Estimates, from a fitted model

For each compound: ML-estimated band-gap energy [eV]; ML-estimated atomic volume [Å³]; ML-estimated formation enthalpy [eV per atom]; ML-estimated highest phonon frequency [cm⁻¹]
LaTbO3 | 5.25, 15.37, -3.81, 592
GaAs0.87Bi0.13 | 0.67, 23.6, -0.35, 270
Ba2BClO3 | 5.33, 19.19, -3.07, 1362
BaCu1.9Ag0.1GeS4 | 2.52, 21.8, -0.97, 403
AgNa2SbSe4 | 1.50, 26.2, -0.58, 238
Zn0.15Cd0.85O | 2.54, 12.60, -1.39, 419
Zn0.05Mg0.95GeN2 | 4.03, 11.78, -0.77, 805
KI0.97Br0.03 | 6.02, 43.9, -1.71, 107
Sr1.124Eu0.6H2.447Cl | 2.14, 17.37, -1.35, 1049
Ta3Sb3Te2Se2O20 | 3.79, 14.47, -1.83, 922
Na0.5Ge0.92Si0.08Pb1.75S4 | 2.08, 24.6, -0.61, 483
TbTeCl | 1.76, 28.5, -2.02, 223
La4TiS4O4 | 1.40, 19.48, -3.08, 580
Cs2InAgBr5.4Cl0.6 | 2.63, 33.4, -1.43, 223
RbHf1.4W0.6O6 | 3.60, 14.86, -2.95, 939
NaHoTe2 | 2.19, 31.2, -1.49, 158
RbP3C2O12 | 7.80, 13.47, -2.15, 1567
Sr3Sc1.98Al0.02Cu2S2O5 | 3.13, 15.37, -2.73, 642
SrNb2V2Ga6O20 | 3.16, 12.89, -2.47, 960
BePr2Hf3O10 | 5.08, 12.62, -3.73, 881
Cd2Si | 0.51, 21.9, 0.02, 208
ScCr0.7Fe0.3O3 | 2.10, 10.47, -3.04, 710
Ru2S3 | 0.96, 15.08, -0.56, 441
Sn0.62Ca0.38Se (Fm-3m) | 1.08, 27.1, -1.07, 171
CeIr4Sn0.06In1.94Ge4 | 0.25, 18.46, -0.59, 302
Zn3N1.96C0.04 | 1.35, 11.68, -0.08, 657
Sr0.99Fe0.01S | 4.04, 27.2, -2.44, 192
Zn0.22Cd0.78Se | 1.82, 26.9, -0.74, 213
NaInS2O6 (Pbca) | 4.88, 13.97, -1.64, 1113
Cs1.5K2Na0.5B10O17 | 5.45, 12.83, -2.64, 1604
Eu2Au5F21 | 3.15, 15.33, -1.94, 630
K0.9Rb0.1LaTiO4 | 4.07, 14.33, -3.28, 795